ML-r2SCAN predicts that Au3InPd6 (space group P21/m) has a bulk modulus of 165 GPa.
ML-r2SCAN predicts that Mg6ZrScV6 (space group Cm) has a plasma frequency of 2.06 eV.
ML-r2SCAN+rVV10 gives 2L-La2GeCl2 (remark: this method failed a lab check) a work of separation of 0.227 J/m².
ML-r2SCAN+rVV10 predicts that C7H7MgNO6 (space group C2/c) has an estimated band gap of 3.83 eV.
ML-r2SCAN predicts that the (10-14) face of Mg3Si2 (space group R-3c) has a work function of 3.83 eV.
ML-r2SCAN+U+rVV10 predicts that Cl12CsFe3SrV (space group P-1) has a hole mass of 27.9 m_e.
ML-r2SCAN gives La3Sb on amorphous Al2O3 (remark: a learned potential made the glass) a unrelaxed work of separation of 2.71 J/m².
ML-HSE06 gives the (010) face of Mn2N2O7 (space group C2/m) (from the bulk band edges) an ionization potential of 6.82 eV.